Surrogate-model predictions

[ML-estimated r2SCAN+rVV10] ScGe2(021) on a KZnF3(110) substrate (remark: this method failed a lab check: work of separation): work of interfacial separation = 1.14 J/m^2
[ML-estimated r2SCAN+rVV10] NbAu2(10-10) on a TiAl3(101) substrate: work of interfacial separation = 4.46 J/m^2